formula	functional	Schottky barrier to the conduction band [eV]
film of TiAl(101) on BaO(001)	ML-r2SCAN+rVV10 with HSE06 band edges	0.10
Mo(110) on MgTiO3(10−14) (ilmenite structure)	ML-r2SCAN+rVV10 with HSE06 band edges	0.91
Ag(001) on Sr2TiO4(001) (K2NiF4 structure)	ML-r2SCAN+rVV10 with HSE06 band edges	1.19
Ni(001) on CaMoO4(112) (scheelite structure)	ML-r2SCAN+rVV10 with HSE06 band edges	0.74
Pt3Sn(111) on KMgF3(110) (cubic perovskite structure)	ML-r2SCAN+rVV10 with HSE06 band edges	3.93
film of Co(0001) on β-gallia-structured Ga<sub>2</sub>O<sub>3</sub>(010)	ML-r2SCAN+rVV10 with HSE06 band edges	1.08
Na(110) on ZrO2(100) (polar orthorhombic hafnia structure)	ML-r2SCAN+rVV10 with HSE06 band edges	0.74
film of Os(0001) on SrSnO<sub>3</sub>(001)	ML-r2SCAN+rVV10 with HSE06 band edges	0.41
film of Pd(111) on Sc<sub>2</sub>O<sub>3</sub>(110)	ML-r2SCAN+rVV10 with HSE06 band edges	2.98
film of Ir(111) on LiYF<sub>4</sub>(101)	ML-r2SCAN+rVV10 with HSE06 band edges	5.00
film of Cu(111) on Li<sub>3</sub>PO<sub>4</sub>(110)	ML-r2SCAN+rVV10 with HSE06 band edges	4.76
film of Nb(110) on Ti-terminated PbTiO<sub>3</sub>(100)	ML-r2SCAN+rVV10 with HSE06 band edges	0.31
Zn(0001) on BeO(10−10) (wurtzite structure)	ML-r2SCAN+rVV10 with HSE06 band edges	4.86
film of AgMg(110) on SnO<sub>2</sub>(110)	ML-r2SCAN+rVV10 with HSE06 band edges	-0.43
Pd(001) on SrSnO3(001) (orthorhombic perovskite structure)	ML-r2SCAN+rVV10 with HSE06 band edges	0.80
film of Rh(111) on Sr-terminated SrHfO<sub>3</sub>(101)	ML-r2SCAN+rVV10 with HSE06 band edges	2.91
film of Ir(111) on AlN(11−20)	ML-r2SCAN+rVV10 with HSE06 band edges	3.34
film of Sb(0001) on LaOCl(001)	ML-r2SCAN+rVV10 with HSE06 band edges	2.00
RuAl(110) on Ti-ended PbTiO3(100) (tetragonal perovskite structure)	ML-r2SCAN+rVV10 with HSE06 band edges	0.73
film of Mg(0001) on LaScO<sub>3</sub>(100)	ML-r2SCAN+rVV10 with HSE06 band edges	1.45
film of Ru(0001) on layered boron nitride-structured BN(0001)	ML-r2SCAN+rVV10 with HSE06 band edges	2.90
film of Co(0001) on LiYF<sub>4</sub>(112)	ML-r2SCAN+rVV10 with HSE06 band edges	4.19
Ni(111) on YOF(0001) (rhombohedral oxyfluoride structure)	ML-r2SCAN+rVV10 with HSE06 band edges	3.14
film of La(001) on CaF<sub>2</sub>(111)	ML-r2SCAN+rVV10 with HSE06 band edges	1.89
film of CuZn(110) on CaZrO<sub>3</sub>(001)	ML-r2SCAN+rVV10 with HSE06 band edges	1.93
film of Al(001) on KTaO<sub>3</sub>(110)	ML-r2SCAN+rVV10 with HSE06 band edges	-0.55
Cd(0001) on WO3(010) (monoclinic tungsten trioxide structure)	ML-r2SCAN+rVV10 with HSE06 band edges	0.10
film of Cu<sub>3</sub>Au(111) on corundum-structured In<sub>2</sub>O<sub>3</sub>(11−20)	ML-r2SCAN+rVV10 with HSE06 band edges	-0.33
film of Na(110) on LiF(110)	ML-r2SCAN+rVV10 with HSE06 band edges	4.33
CuAu(101) on Y2SiO5(001) (X2 oxyorthosilicate structure)	ML-r2SCAN+rVV10 with HSE06 band edges	3.71
In(101) on SrO(110) (rock salt structure)	ML-r2SCAN+rVV10 with HSE06 band edges	1.22
film of Fe(110) on CuAlO<sub>2</sub>(01−12)	ML-r2SCAN+rVV10 with HSE06 band edges	1.74